Machine-learning estimates, not calculations

Calculations on interstitial sulfur diffusion in GaAs in F-43m (zinc-blende, charge -2) with estimated r2SCAN yield a diffusion barrier of 1.11 eV.
With ML-predicted HSE06, we obtain for a complex of substitutional C on the P sublattice and K in place of one Ga atom in zinc-blende GaP in F-43m (remark: shallow levels aren't counted) a (-2/-3) level measured from the valence band maximum of 1.55 eV.
Calculations on an interstitial Li atom paired with the In_Ti substitutional defect at nearest-neighbour distance in rutile TiO2 with surrogate HSE06 (remark: shallow levels aren't counted) yield a transition level above valence band (+1/0) of 0.31 eV.
Calculations on interstitial K and a vacancy left by a missing B atom side by side in cubic BAs in F-43m with ML-estimated HSE06 (remark: shallow levels aren't counted) yield a -1/-2 level, VBM-referenced of 0.92 eV.
Calculations on a vanadium interstitial complexed with Sn replacing Mg in rock-salt MgO with surrogate HSE06 hybrid DFT yield an E_bind (neutral pair from neutral constituents, positive if bound) of 1.1 eV.
With ML-HSE06, we obtain for one N atom in an interstitial position and In on the Ga sublattice side by side in β-Ga2O3 a stabilization energy of the pair in In_Ga(0) + N_i(+2) → In_Ga–N_i(+2) of -0.34 eV.
Calculations on the Na-on-Si substitution and a single Re atom replacing Si on neighbouring sites in α-quartz SiO2 with ML-estimated HSE06 yield a pair binding energy (Na_Si(-2) + Re_Si(+1) → Na_Si–Re_Si(-1)) of 2.96 eV.
Calculations on a nearest-neighbor pair of Lu substituting for Zn and Ag at a Zn site in zinc-blende ZnS in F-43m with ML-estimated HSE06 yield a complex binding energy, Ag_Zn(-1) + Lu_Zn(+1) → Ag_Zn–Lu_Zn(0) of 0.5 eV.
With ML-estimated HSE06, we obtain for Mo on the Zr sublattice in the first coordination shell of the Ga-on-Zr substitution in monoclinic ZrO2 a binding energy associated with Ga_Zr(-1) + Mo_Zr(0) → Ga_Zr–Mo_Zr(-1) of 0.15 eV.
With ML-predicted HSE06, we obtain for one Cu atom in place of a host Mo atom and the O-on-S substitution side by side in 2H-MoS2 (remark: shallow levels aren't counted) a -1/-2 level relative to the VBM of 0.79 eV.
With estimated HSE06, we obtain for Sn on Si's site next to interstitial Mn in silicon a complex binding energy with E_F at the conduction band's bottom of 0.1 eV.
With estimated HSE06, we obtain for a single N atom replacing O adjacent to one Li atom in place of a host Al atom in theta-Al2O3 a pair binding energy at total charge +2 of 4.06 eV.